Estimates, from a fitted model

For each compound: ML-estimated static permittivity; ML-estimated thermal conductivity [W/mK]; ML-estimated average atomic volume [Å³]; ML-estimated thermal expansion coefficient [ppm/K]; ML-estimated fundamental band gap [electronvolts]
NdRbAs4O12: 9 2.6 14.67 11 4.47
copper titanate (CuTiO3): 19 4.1 10.98 7.8 2.52
Y2TbB9O18: 8 4.7 9.95 8 7.02
Se0.7S0.3: 9 1.4 26.7 31 2.08
Gd2LiF3O: 12 2.6 13.61 18 1.37
CaGeWO6: 17 4.1 12.27 8 3.81
Yb4GeO8: 16 3.4 12.71 9 4.16
Sr0.04Ba1.96ScTaCe0.018O6.036: 36 4.6 14.02 7.3 4.36
PtSO3: 5.8 9 14.88 18 2.71
TeAgPO: 19 1.0 20.2 19 1.44
AuAs: 17 11 20.8 15 0.74
TiMgI3 (space group R-3): 7.5 1.0 31.5 23 1.74
HoSmTe3: 20 0.9 31.4 13 0.70
Ag3Be2SrSb3: 21 1.7 21.1 18 0.49
Ti3Sc2K2O10: 39 2.4 12.56 10 3.49
KCsCO3: 6.5 0.9 18.43 30 5.55